# ML estimates for known or invented materials (not simulated directly)

ML-r2SCAN gives a neutral vacancy on the arsenic sublattice (VAs) in La2SnAgAs2O2 in P-4m2 (As-rich) an E_form of 0.95 eV.
ML-HSE06 with spin–orbit coupling gives the junction between In0.0625Al0.5Ga0.4375Sb and AlxGa1−xSb (x = 0.875) on a (110) InAs substrate (remark: this method failed a lab check) a band offset VBM(first layer) − VBM(second layer) of 0.19 eV.
ML-r2SCAN gives crystalline NbWC2 in contact with a-Al2O3 (remark: a learned potential made the glass) a work of separation W_sep without relaxation of 1.10 J/m^2.
ML-r²SCAN, quasi-harmonic to first order gives GeAg in P63/mmc an αV/3 at 300 K (r2SCAN) of 20.2 ppm/K.
ML-r²SCAN and HSE06 gives K3SrCaY3Mn4O16 in Pm an electronic contribution to the dielectric constant of 4.89.
ML-HSE06, on the structure from r²SCAN gives GaSiCN in P3m1 a high-frequency dielectric constant (HSE06) of 5.58.
ML-HSE06 predicts that BeAlCrO4 in Pnma has a predicted energy band gap of 5.28 eV.
ML-r²SCAN+rVV10 gives K3LiZnIn2Br8 in P-1 a predicted energy band gap of 2.97 eV.
ML-r²SCAN+rVV10 gives C8H14I2N2 in Cmce an effective mass of holes of 2.73 m0.
ML-r²SCAN with HSE06 band edges gives a Ta2Co contact on 3C-SiC(001) (remark: this method failed a lab check) a φBn of 0.51 eV.
ML-r2SCAN predicts that amorphous SiO2/HfO2 with a mixed-oxide dipole layer (75% Ca, 25% Po) (remark: a learned potential made the glass; this method failed a lab check; the HfO2 is largely crystalline) has a change in threshold voltage of -0.982 V.
an ML model of the study of adsorption in HSE06+D4 (starting from r²SCAN's structures) predicts that a (0001)-oriented CaPd3Al2 surface in P6/mmm has a HSE06+D4 adsorption energy of sulfur of -2.32 eV.